Estimated by a model fitted to DFT

Calculations on cubic LiGa (110) on rhombohedral KErTe₂ (10-14) with surrogate r2SCAN+rVV10 (remark: this method failed a lab check: work of separation) yield a work of separation of 0.7 J/m².